formula & symmetry & functional & mean linear thermal expansion at 300 K by r2SCAN [10⁻⁶/K] \\
\hline
Zr4Ni3GeSb8 & Pm & ML-r²SCAN, quasi-harmonic to first order & 11.4 \\
Lu2MgGeS6 & P-1, No. 2 & ML-r²SCAN, quasi-harmonic to first order & 9.8 \\